Sm2Os3Ge5 (space group Ibam); ML-r²SCAN; average interband ε₂ between 800 and 2500 nm 24.4